| Formula | Symmetry | Case | Method | Remark | Result |
|---|---|---|---|---|---|
| Sc3Bi2Se | C2/m | - | ML-r2SCAN+rVV10 | - | predicted band gap 0.00 eV |
| Ca2MgPd2 | Immm, #71 | - | ML-r²SCAN | - | resistivity ρ at 300 K 7.4 μΩ cm |
| Pnma BeAl2O4 (101)/Pbca ZnSb (100) interface | - | - | ML-r2SCAN+rVV10 with HSE06 band edges | - | hole barrier from BeAl2O4 into ZnSb -3.95 eV |
| N2O5Zr4 | Cm, #8 | Zr_i | ML-HSE | further charges may be stable | trap level E_t − E_v (0/+1) 3.64 eV |
| H20C12SN6O | R3c, #161 | - | ML-r2SCAN+rVV10 | - | G 5.3 GPa |
| Mg0.6La0.4O1.2 gate dielectric on GaN | - | - | ML-r2SCAN with hybrid band edges | a learned potential made the glass; this method failed a lab check | electron barrier from GaN into Mg0.6La0.4O1.2 1.41 eV |
| CoSi2/Ga2AsP (110) interface | - | - | ML-r2SCAN with HSE06 band edges | this method failed a lab check | electron Schottky barrier 1.09 eV |
| OsW | P4/mmm, #123 | (112) surface | ML-r²SCAN | - | vacuum work function 4.45 eV |
| LiRuSbZr | F-43m, #216 | - | ML-r2SCAN and r2SCAN+rVV10 | - | static k value 30.4 |
| film of largely disordered Hf3Ir on ZrO2, with 4.5 interfacial O atoms per nm² | - | - | ML-r²SCAN | a learned potential made the glass; this method failed a lab check | metal gate effective work function 3.56 eV |
| film of crystalline Ta on HfSiO4, with 4.5 interfacial O atoms per nm² | - | - | ML-r²SCAN | a learned potential made the glass; this method failed a lab check | metal gate effective work function 4.17 eV |
| amorphous P27Te55Se18 | - | - | ML-r2SCAN+rVV10 | a learned potential made the glass | volumetric mass density 4.85 g/cc |
| F-43m GaAs (111)B covered by P4/nmm LaSF (001) | - | - | ML-r2SCAN+rVV10 | this method failed a lab check | work of separation 0.82 J/m2 |
| Ru | P63/mmc, #194 | dilute Zn impurity | ML-r²SCAN | - | heat of solution with respect to the pure elemental solute 0.47 eV |
| F7GaK4 | Pm, #6 | - | ML-r2SCAN+U | - | electron effective mass 0.62 m₀ |
| Pd8TiV2 | C2/m, #12 | (510) surface | ML-r²SCAN | - | vacuum work function 4.72 eV |